## Ru$_5$SnCo$_4$Sc$_3$Zr$_{15}$ (P4mm)
ML-r2SCAN results
Pugh ratio (K/G): 1.99

## Hf$_4$C$_2$AsP (P-6m2)
ML-r2SCAN results
Pugh ratio (K/G): 1.46